ML-r2SCAN+rVV10 with HSE06 band edges predicts that interstitial Se in TlLuSe2 (R-3m) (remark: further charges may be stable) has an acceptor ionization energy (0/−) of 0.63 eV.
ML-r2SCAN with HSE06 band edges predicts that an O vacancy in monoclinic O<sub>9</sub>Ra<sub>4</sub>V<sub>2</sub> (P2<sub>1</sub>) (remark: further charges may be stable) has an acceptor ionization energy (0/−) of 4.07 eV.
ML-r2SCAN with HSE06 band edges gives a Te vacancy in triclinic ordered TbMg<sub>5.5</sub>Cd<sub>2.5</sub>TlTe<sub>8</sub>S<sub>2</sub> (P1) (remark: further charges may be stable; 4f levels left out) an acceptor ionization energy (0/−) of 2.00 eV.
ML-r2SCAN with HSE06 band edges gives a substitutional O impurity at the Bi site in half-Heusler BiPtSc (remark: further charges may be stable) an acceptor ionization energy (0/−) of 0.02 eV.
ML-DD-RSH-CAM gives the O self-interstitial in monoclinic C<sub>3</sub>H<sub>5</sub>NO<sub>3</sub> (P2<sub>1</sub>/c) (remark: further charges may be stable) an acceptor ionization energy (0/−) of 5.07 eV.
ML-HSE06 gives a substitutional Sn impurity at the Te site in monoclinic OSTe<sub>2</sub> (P2<sub>1</sub>/m) (remark: further charges may be stable) an acceptor ionization energy (0/−) of 0.46 eV.
ML-r2SCAN+rVV10 with HSE06 band edges predicts that a substitutional Yb impurity at the Sn site in trigonal tin disulfide (P-3m1) (remark: further charges may be stable) has an acceptor ionization energy (0/−) of 1.06 eV.
ML-DD-RSH-CAM predicts that a substitutional Li impurity at the Zn site in orthorhombic AlP<sub>3</sub>Zn (Pnn2) (remark: further charges may be stable) has an acceptor ionization energy (0/−) of 0.21 eV.
ML-HSE06 predicts that Zn on In's site in In2O3 (Ia-3) (remark: further charges may be stable) has an acceptor ionization energy (0/−) of 0.85 eV.
ML-DD-RSH-CAM gives a substitutional Mn impurity at the Ta site in monoclinic lutetium tantalate (C2/c) (remark: further charges may be stable) an acceptor ionization energy (0/−) of 1.55 eV.
ML-r2SCAN with HSE06 band edges predicts that a substitutional Te impurity at the F site in rhombohedral Ag<sub>3</sub>F<sub>6</sub>Na<sub>3</sub>O<sub>6</sub>W<sub>2</sub> (R-3) (remark: further charges may be stable) has an acceptor ionization energy (0/−) of 1.85 eV.
ML-HSE06 gives Sc on Hf's site in Hf3GeO8 (P-43m) (remark: further charges may be stable) an acceptor ionization energy (0/−) of 0.72 eV.
ML-DD-RSH-CAM predicts that a N-on-Ti antisite in monoclinic Hf<sub>2</sub>N<sub>4</sub>Ti (P2/c) (remark: further charges may be stable) has an acceptor ionization energy (0/−) of 1.09 eV.
ML-HSE06 gives a substitutional N impurity at the O site in orthorhombic Cu<sub>2</sub>O<sub>4</sub>W (Pbcn) (remark: further charges may be stable) an acceptor ionization energy (0/−) of 0.54 eV.
ML-r2SCAN with HSE06 band edges gives a Zn vacancy in orthorhombic AgPS<sub>4</sub>Zn (Pna2<sub>1</sub>) (remark: further charges may be stable) an acceptor ionization energy (0/−) of 0.82 eV.
ML-r2SCAN with HSE06 band edges predicts that Mg on Sc's site in Sc2S3 (C2/m) (remark: further charges may be stable) has an acceptor ionization energy (0/−) of 0.05 eV.
ML-r2SCAN+rVV10 with HSE06 band edges gives Al vacancy in Ag2AlGaTe4 (I-4) (remark: further charges may be stable) an acceptor ionization energy (0/−) of 0.29 eV.
ML-DD-RSH-CAM gives an As vacancy in hexagonal AsGeNa (P6<sub>3</sub>mc) (remark: further charges may be stable) an acceptor ionization energy (0/−) of 0.35 eV.
ML-r2SCAN with HSE06 band edges predicts that a substitutional Mg impurity at the Y site in monoclinic Cs<sub>3</sub>O<sub>8</sub>P<sub>2</sub>Y (P2<sub>1</sub>) (remark: further charges may be stable) has an acceptor ionization energy (0/−) of 1.90 eV.
ML-HSE06 predicts that a substitutional Sb impurity at the S site in orthorhombic lithium orthothioborate (Pnma) (remark: further charges may be stable) has an acceptor ionization energy (0/−) of 2.46 eV.
ML-r2SCAN with HSE06 band edges gives Te on Sb's site in Ba2InSbO6 (Fm-3m) (remark: further charges may be stable) an acceptor ionization energy (0/−) of 3.01 eV.
ML-HSE06 predicts that a Si-on-N antisite in monoclinic Mg<sub>5</sub>N<sub>6</sub>Si<sub>2</sub> (C2/m) (remark: further charges may be stable) has an acceptor ionization energy (0/−) of 1.99 eV.
ML-HSE06 gives a Se-on-Bi antisite in monoclinic BiScSe<sub>3</sub> (P2<sub>1</sub>/m) (remark: further charges may be stable) an acceptor ionization energy (0/−) of 0.61 eV.
ML-r2SCAN+rVV10 with HSE06 band edges gives a substitutional Eu impurity at the La site in orthorhombic AuBaLaS<sub>2</sub>Se (Cmcm) (remark: further charges may be stable) an acceptor ionization energy (0/−) of 0.96 eV.